Compound; Symmetry; Method; ε1 at 633 nm
Ba2PdGaU6; R-3m; ML-r2SCAN; -4.8